{"formula": "(041) SnHfTe₄ surface", "sg": "Cmc2₁", "xc": "ML-r2SCAN+rVV10", "specific surface energy [J/m^2]": 0.3}
{"formula": "(011̄5) Zr₃B₂N₂ surface", "sg": "R3̄m", "xc": "ML-r2SCAN+rVV10", "specific surface energy [J/m^2]": 2.4}
{"formula": "(111) Ir₂HgSn₄Mn surface", "sg": "Pmmm", "xc": "ML-r2SCAN", "specific surface energy [J/m^2]": 0.9}
{"formula": "(001) BaNa₂Br₄ surface", "sg": "Pnma", "xc": "ML-r2SCAN", "specific surface energy [J/m^2]": 0.2}
{"formula": "Mg22Ta13N37", "sg": "P4mm", "case": "(101) surface", "xc": "ML-r2SCAN", "specific surface energy [J/m^2]": 1.5}
{"formula": "(110) Zr₃Te₂ surface", "sg": "P1̄", "xc": "ML-r2SCAN", "specific surface energy [J/m^2]": 0.6}
{"formula": "(111) Sn₃AlSc₃B₉N₂ surface", "sg": "Cm", "xc": "ML-r2SCAN", "specific surface energy [J/m^2]": 1.3}
{"formula": "(010) Sc₃PN surface", "sg": "Pnma", "xc": "ML-r2SCAN", "specific surface energy [J/m^2]": 1.5}
{"formula": "(011̄) InBi₇Ag₈Fr₈Cl₄₀ surface", "sg": "P1̄", "xc": "ML-r2SCAN", "specific surface energy [J/m^2]": 0.1}
{"formula": "(102) AgDyTe₂ surface", "sg": "P4̄2₁m", "xc": "ML-r2SCAN+rVV10", "specific surface energy [J/m^2]": 0.6}
{"formula": "(110) Pd₂Si surface", "sg": "Pnnm", "xc": "ML-PBEsol", "specific surface energy [J/m^2]": 1.6}
{"formula": "(101) ZnCu₄S₄ surface", "sg": "I4̄2m", "xc": "ML-r2SCAN", "specific surface energy [J/m^2]": 0.5}
{"formula": "Li2Ir2Zn3Ge", "sg": "Pn-3m", "case": "(110) surface", "xc": "ML-r2SCAN", "specific surface energy [J/m^2]": 1.2}
{"formula": "(023) Au₈Pt₃Pd₆Ni surface", "sg": "C2/m", "xc": "ML-r2SCAN", "specific surface energy [J/m^2]": 1.3}
{"formula": "(112̄) SiGe₇Te₆Se₃ surface", "sg": "C2/m", "xc": "ML-r2SCAN+rVV10", "specific surface energy [J/m^2]": 0.3}
{"formula": "(010) Ga₂AuBa₈ surface", "sg": "C2/m", "xc": "ML-PBEsol", "specific surface energy [J/m^2]": 0.4}